Surrogate-model predictions for materials that may not exist (not simulated directly):

an ML model of the study of a defect (r2SCAN, against HSE06's band edges) run on ordered In0.5Al0.5N (space group Pmc21), O interstitial (O_i) (remark: further charges may be stable) finished: defect's formation energy in mid-gap, under the growth that favours it = 3.85 eV
ML-RPBE run on Ni5Pd3 (space group Cmmm), (010) slab finished: adsorption energy of OOH by RPBE = 3.69 eV
ML-r2SCAN and r2SCAN+rVV10 run on Li4CdAs2 (space group R-3m) finished: static dielectric constant = 13.4
ML-r2SCAN+rVV10 run on Hg2CdS3 (space group Cc) finished: formation energy = -0.40 eV/atom
ML-DFT (r2SCAN) run on TaPdAl (space group I4mm) finished: plasma frequency = 4.49 eV
ML-r2SCAN+rVV10 run on C4H8ErClO8 (space group P21) finished: electron effective mass = 6.7 m_e
ML-DFT (r2SCAN) run on Li2S4SiZn (space group Pmn21), (Si_Zn + Zn_Si) defect complex, charge: 0 finished: energy to exchange two nearby atoms = 2.37 eV
ML-hybrid DFT (HSE06) run on amorphous Se86Sr14 oxide (remark: a learned potential made the glass) finished: estimated gap with tail states = 4.24 eV